| Crystal | Space group | Functional | Remark | Result |
|---|---|---|---|---|
| SiO2-B2O3-MgO glass (26 mol% MgO and 13 mol% B2O3, balance SiO2) | - | ML-r²SCAN+rVV10 | a learned potential made the glass | density ρ 2.35 g/cm3 |
| Sr6MgZn2Co3O12 | C2/c | ML-r²SCAN+U+rVV10 | - | estimated band gap Eg 2.58 eV |